formula; symmetry; case; theory; VBM depth below vacuum [eV]
Na2PO2N; Cmc21; (010) surface, from the bulk band edges; ML-HSE; 4.77
orthorhombic strontium magnesium germanide (SrMgGe); No. 62; (100) slab, from the bulk band edges; ML-r²SCAN; 1.81
tetragonal calcium zirconium oxide (CaZrO3); No. 99; (110) slab, from the bulk band edges; ML-r²SCAN; 6.11
YAlWO6; P-31c; (10-11) surface, from the bulk band edges; ML-r²SCAN; 7.66
monoclinic Sr9Zr3Si2O19; No. 4; (011) slab, from the bulk band edges; ML-HSE; 5.97
monoclinic HfGe11N16; No. 6; (201) slab, from the bulk band edges; ML-r²SCAN; 6.19
monoclinic TlPbCuSiO4; No. 4; (20-1) slab, from the bulk band edges; ML-r²SCAN+U; 4.95
orthorhombic rubidium lithium silicide (Rb3LiSi4); No. 62; (101) slab, from the bulk band edges; ML-r²SCAN; 2.65
monoclinic BiSnBS4; No. 4; (001) slab, from the bulk band edges; ML-HSE; 5.60
monoclinic Ca5SeO4; No. 12; (101) slab, from the bulk band edges; ML-r²SCAN+rVV10; 4.02
InNbO4; P2/c; (001) surface, from the bulk band edges; ML-HSE; 8.24
orthorhombic magnesium molybdenum oxide (Mg4Mo11O23); No. 67; (001) slab, from the bulk band edges; ML-HSE; 5.39